Estimates, from a fitted model

Columns: ML-estimated static dielectric constant ε_s; ML-estimated heat conductivity [W/(m K)]; ML-estimated formation energy [eV per atom]
Ca5P3 16, 3.1, -1.24
NaCo0.92Pd0.08F3 7.7, 2.3, -2.54
Gd2Se0.95Te0.05O2 15, 4.3, -3.47
KAlMo2O6 12, 6.3, -2.37
Ba6Te5Ni9O30 12, 2.9, -1.84
Ba2GdTaO6 39, 2.8, -3.45
Cs0.1Rb0.9F 6.5, 1.2, -2.87
Au3Ca4GdO10 13, 2.0, -2.14
SrTm2S4 13, 2.1, -2.40
Ba2Yb0.75Ho0.25SbCe0.018O6.036 21, 3.4, -3.06
KBeI3 6.4, 0.66, -1.12
Cr2FeMnO6 17, 6.1, -2.13
ZnCS3 10, 1.7, -0.33
NaEr3H10 13, 3.5, -0.54
CaAl0.16Co0.92Si1.824Sn0.096O6 8, 3.3, -2.90
NdTiNbO6 35, 2.1, -3.35